Machine-learning estimates, not calculations

1. wurtzite AlN, one Sr atom in place of a host Al atom adjacent to Sc on the Al sublattice: estimated HSE06 charge-neutral pair binding energy 0.06 eV
2. fluorite CaF2, one H atom in an interstitial position and C at an interstitial site side by side: ML-HSE06 (remark: shallow levels aren't counted) location of ε(0/-1) above the valence band edge 6.98 eV
3. HfO2 in Pca21, Nb on Hf's site next to interstitial N: ML-HSE06 (remark: shallow levels aren't counted) transition level above valence band (-1/-2) 4.67 eV
4. diamond (C), 1NN complex of an extra N atom between lattice sites with the Be_i defect: ML-predicted HSE06 (remark: shallow levels aren't counted) +1/0 thermodynamic level (from VBM) 1.91 eV
5. alpha-Al2O3 in R-3c, one Zn atom in place of a host Al atom in the first coordination shell of the Mn_i defect: surrogate HSE06 binding energy for Zn_Al(0) + Mn_i(+4) → Zn_Al–Mn_i(+4) 1.11 eV
6. β-Ga2O3, O vacancy with one Cr atom in an interstitial position as its nearest neighbour: estimated HSE06 (remark: shallow levels aren't counted) transition level for +5/+4 relative to the VBM 0.84 eV
7. wurtzite ZnO, Re on Zn's site next to interstitial Cr: surrogate HSE06 (remark: shallow levels aren't counted) (+3/+2) level measured from the valence band maximum 1.31 eV
8. SiGe, ordered as zinc blende (the real alloy is random), Bi on Si's site next to interstitial O: ML-estimated HSE06 (remark: shallow levels aren't counted) energy of the +1/-1 transition above the valence band top 1.03 eV
9. bixbyite In2O3, one Fe atom in an interstitial position adjacent to the In vacancy: ML-estimated HSE06 (remark: shallow levels aren't counted) (+1/-1) level measured from the valence band maximum 1.69 eV
10. hexagonal GaN, complex of a Si atom occupying a N site and a C interstitial: ML-estimated HSE06 (remark: shallow levels aren't counted) +2/+1 level relative to the VBM 0.65 eV
11. 2H-WS2 in P63/mmc, nearest-neighbour configuration of Ni at a site normally held by W and the Na interstitial: surrogate HSE06 (remark: shallow levels aren't counted) ε(+1/0) referenced to the valence band edge 0.04 eV
12. LaAlO3 in R-3c, Hf migration by the interstitial mechanism, rhombohedral, charge +4: surrogate r2SCAN energy barrier for diffusion (excluding formation) 2.33 eV
13. ZnS in F-43m, Ge interstitial [+4], zinc-blende: ML-estimated HSE06 rate-limiting migration barrier 1.92 eV
14. In0.5Ga0.5As, with In and Ga in alternate (001) planes (the real alloy is mostly random), nearest-neighbor pair of indium in place of one arsenic atom and iron at a gallium site: surrogate HSE06 (remark: shallow levels aren't counted) position of the +1/0 level above the VBM 0.26 eV
15. HfSiO4 in I41/amd, C at a Hf site paired with P substituting for Si: ML-predicted HSE06 (remark: shallow levels aren't counted) position of the -1/-3 level above the VBM 5.54 eV
16. zinc-blende InP in F-43m, 1NN complex of F on the P sublattice with Te on the P sublattice: ML-estimated HSE06 (remark: shallow levels aren't counted) +3/+1 level, VBM-referenced 0.51 eV